an ML model of a learned potential predicts that glassy germanium-silicon-selenium (22 at.% Ge, 16 at.% Si and 62 at.% Se) has a mass density of 3.8 g/cm^3.

ML-r2SCAN+rVV10 predicts that a (116) slab of Be₄P₂S [P4₂/nmc] has an IP of 5.2 eV.